Neural-network predictions for possibly hypothetical materials (not first-principles results):

We ran ML-DFT (PBEsol) on La9SiAl2C5 [P4/mmm] and found that its shear modulus is 34 GPa.
We ran ML-r2SCAN meta-GGA on hexagonal Ga2LaLi3 [P6/mmm, #191] and found that its predicted band gap is 0.0 eV.
We ran ML-r2SCAN meta-GGA on monoclinic TiBaGe2O7 [C2, #5] and found that its static dielectric constant is 17.
We ran ML-r2SCAN meta-GGA on monoclinic RhCuIn2TiCaS8 [Cm, #8] and found that its mean electron effective mass is 1.2 m_e.
When tantalum hemicarbide/silicon(111), with Ge segregation is calculated with ML-r2SCAN with HSE06 band edges (remark: this method failed a lab check), the electron barrier is 0.4 eV.
When monolayer SnS on V(110) is calculated with ML-r2SCAN+rVV10, the unrelaxed work of separation is 4.7 J/m².
When the Sr3SiO(100) (Pnma)/InGaAs2(112) (P-4m2) [zincblende (110)] heterointerface is calculated with ML-r2SCAN+rVV10 with HSE06 band edges, the valence offset (film less substrate) is 0.4 eV.
We ran ML-r2SCAN meta-GGA on orthorhombic Ga2Ba3Se6 [Pcca, #54] and found that its predicted band gap is 2.2 eV.
When amorphous Si81N19 oxynitride with 68% N is calculated with ML-r2SCAN+rVV10 (remark: a learned potential made the glass), the formation energy is -1.4 eV/atom.
When orthorhombic Ba3Y12Si3Ge11Bi2 [Immm, #71] is calculated with ML-HSE06 hybrid DFT, the predicted band gap is 0.0 eV.
When tetragonal holmium lithium fluoride (LiHoF4) [P4/nbm, #125] is calculated with ML-HSE06, on the structure from r2SCAN0, the electronic permittivity in HSE06 is 2.2.
When Y2Ni2Pd [Immm] is calculated with ML-r2SCAN meta-GGA, the plasma frequency is 3.8 eV.